Estimates for ideal, clean interfaces

Within ML-r2SCAN+rVV10, orthorhombic CoAsS (010) with a CsCl-type LiTl (100) overlayer (remark: this method failed a lab check: work of separation) is found to have an ideal work of separation (W_sep) of 1.43 J m⁻².